Estimates for ideal, clean interfaces

Crystal & Theory & Remark & Result \\
\hline
ScB2(10-11) (P6/mmm) on top of InTe(100) (Fm-3m) & estimated r2SCAN+rVV10 & - & work of interfacial separation 1.44 J/m^2 \\
Rh(111) coating on Mo2C(110) & estimated r2SCAN+rVV10 & this method has passed no lab check, and failed one on pairs that react & work of separation (WoS) 4.66 J/m^2 \\
Au(110) (Fm-3m) on top of Ni(111) (Fm-3m) & estimated r2SCAN+rVV10 & - & work of interfacial separation 2.83 J/m^2 \\
Im-3 IrP3(100) on Fm-3m CaSe(100) & estimated r2SCAN+rVV10 & - & work of interfacial separation 0.5 J/m^2 \\
Cr5B3(101) (I4/mcm) on top of La2O3(110) (Ia-3) & estimated r2SCAN+rVV10 & this method failed a lab check: work of separation & work of interfacial separation 2.07 J/m^2 \\
LaBi(100) (Fm-3m) on top of NiSi(001) (Pnma) & estimated r2SCAN+rVV10 & - & work of interfacial separation 1.6 J/m^2 \\
ZnO(10-10) (P6_3mc) on top of IrF3(01-12) (R-3c) & estimated r2SCAN+rVV10 & - & work of interfacial separation 1.41 J/m^2 \\
Sn(110) (I4_1/amd) on top of HfTe5(010) (Cmcm) & estimated r2SCAN+rVV10 & - & work of interfacial separation 0.36 J/m^2 \\